These calculated values have been blurred a little, so none is exact.

Result for Si0.75Ge0.25 on (110) Si with Be substitution for either Ge or Si at the interface (sheet concentration of 1.19×10¹⁴ atoms/cm²) (remark: the alloy is an ordered stand-in), approximate hybrid DFT (HSE06) level, dopant energy on the Ge lattice site in the second Si0.75Ge0.25 atomic layer from the interface, relative to the primary interface site: about 0.01 eV.
The approximate hybrid DFT (HSE06) data give the E_b (positive = bound) for (N_O–v_Sc) (q = -3) formed from N_O (q = 0) + v_Sc (q = -3) for a N dopant on an O site complexed with a missing Sc atom in cubic Sc2O3 as about -0.21 eV.
The E_seg (relative to bulk GaP) that approximate hybrid DFT (HSE06) assigns to interstitial fluorine at the interface of GaP grown on (001)-oriented silicon (sheet concentration of 1.69×10¹⁴ atoms/cm²) is -0.6 eV.
The table lists the approximate hybrid DFT (HSE06) E_b (positive = bound) for neutral defects for a N dopant on a P site complexed with a missing In atom in zinc-blende InP (remark: N_P–v_In(0) can rearrange into a lower defect; the host may rearrange around N_P–v_In(0); N_P–v_In can rearrange into a lower defect; v_In(0) can rearrange into a lower defect; the host may rearrange around v_In(0); v_In can rearrange into a lower defect) as about 0.36 eV.
This section concerns SnS on ZrSe2 (remark: unreliable, as it has next to no gap), whose ΔE_c (SnS relative to ZrSe2) in approximate r²SCAN+rVV10 with HSE06 band edges is 1.7 eV.
For the ΔE_v (LaAlO3 relative to Y2O3) of Y2O3 (110) with a rhombohedral LaAlO3 (11-20) overlayer, approximate r²SCAN+rVV10 with HSE06 band edges yields 0.25 eV.
For the E_m along [1 0 0] of Sb_i migration in ordered zinc-blende In0.5Ga0.5As (q = +1) (remark: The search reached its limit of time before it had tried every likely hop, so a lower path is likelier than usual), approximate hybrid DFT (HSE06) yields 0.66 eV.
For a system consisting of a TaB (010)/ZrGeTe4 (010) stack (remark: this method failed a lab check: a barrier's change between two metals on one substrate), the approximate r²SCAN+rVV10 with HSE06 band edges hole injection barrier is about 0.50 eV.
Going by approximate hybrid DFT (HSE06), the partitioning energy (bulk Al0.25Ga0.75N minus bulk GaN) for Sc in place of Al or Ga at the interface of Al0.25Ga0.75N on GaN(0001) (2.85×10¹⁴ per cm²) should be -0.11 eV.
The approximate r²SCAN+rVV10 value of the rigid work of separation for monolayer antimonene contacted by Ta (110) is 1.9 J/m².
In this work, the E_seg (relative to bulk Si0.5Ge0.5) for F as an interstitial at the interface of Si0.5Ge0.5 on Si(110) (1.19×10¹⁴ per cm²) (remark: the alloy is an ordered stand-in) at the approximate hybrid DFT (HSE06) level is -0.01 eV.
Turning to Cl as an interstitial at the interface of Si0.5Ge0.5 on Si(111) (1.95×10¹⁴ per cm²) (remark: the alloy is an ordered stand-in), the approximate hybrid DFT (HSE06) E_seg (relative to bulk Si0.5Ge0.5) amounts to about -0.03 eV.
Q: What is the approximate DFT (r2SCAN) migration barrier for 3D diffusion for He_i migration in diamond-cubic Si (q = 0)? A: 0.7 eV.
